WSnSr2O6 (R-3m) | ML-HSE | estimated band-gap energy 1.79 eV
MnTlNaBr4 (I4mm) | ML-HSE | estimated band-gap energy 4.30 eV
CeAl3YbO7 (Cmm2) | ML-HSE | estimated band-gap energy 0.50 eV
Ba3RbTe3Cl (Amm2) | ML-HSE | estimated band-gap energy 2.49 eV
VMo7S16 (P-1) | ML-HSE | estimated band-gap energy 0.20 eV
C4H4O3N2 (P-1) | ML-HSE | estimated band-gap energy 3.93 eV
CdHoLiP2 (Pnma) | ML-HSE (remark: 4f levels left out) | estimated band-gap energy 1.24 eV
GaCu (F-43m) | ML-HSE06+D3 | estimated band-gap energy 0.00 eV